To the reader: each result here is what a machine-learned model estimates the named functional would give, not a calculation or measurement. Some random noise has been added.

ML-r2SCAN puts the segregation energy (energy change on moving the dopant from inside the semiconductor to its most stable interface site) for As on a host lattice site at the interface of TiSi2 on Ge(001) (remark: an idealized interface) at -1.13 eV.
For a system consisting of the RhGe/Ge(001) interface with the Sn_Ge substitutional defect (remark: an idealized interface), the ML-r2SCAN best-site segregation energy is -0.4 eV.
With the ML-r2SCAN functional, the dopant segregation energy (positive if the dopant prefers the semiconductor interior to every interface site) for interstitial W at the TaRh3/Si(110) interface (remark: an idealized interface) works out to -1.9 eV.
The ML-r2SCAN prediction for the interfacial segregation energy of a single Pd interstitial at the interface of Ta (bcc) on Si(110) (remark: an idealized interface) is -1.8 eV.
In the case of the Li_i defect in the interfacial region of Os/Si(001) (remark: an idealized interface), the bulk-to-interface segregation energy from ML-r2SCAN is -1.1 eV.
We report the ML-r2SCAN segregation energy for the Ir2Si/Si(110) heterointerface hosting the Mn_i defect (remark: an idealized interface) as -2.5 eV.
The segregation energy (dopant energy at the best interface site minus that inside the semiconductor) obtained with ML-r2SCAN for the P-on-Si substitution located at the SiGe(001)/Al boundary (remark: an idealized interface) is -1.0 eV.
When interstitial F at an interface site in the Mo2C/SiGe(001) stack (remark: an idealized interface) is treated with ML-r2SCAN, the dopant segregation energy (best interface site relative to the semiconductor interior, negative if the interface is preferred) is -1.30 eV.
For a substitutional Se atom in the interfacial region of Lu3Si5/Ge(110) (remark: an idealized interface), ML-r2SCAN gives the bulk-to-interface transfer energy (dopant energy at the best interface site minus that in the semiconductor) as -2.42 eV.
The bulk-to-interface segregation energy that ML-r2SCAN assigns to the Te_Si substitutional defect sitting between the NbH2 film and the Si(110) surface (remark: an idealized interface) is about -1.6 eV.
